Learned estimates of DFT results for possibly hypothetical materials.

Formula, Space group, Functional, Shear modulus [GPa]
monoclinic Hg7Ag2P8I6, #12, ML-r2SCAN+rVV10, 18.1
triclinic MgTb3KTe2S4, #2, ML-r²SCAN, 23.3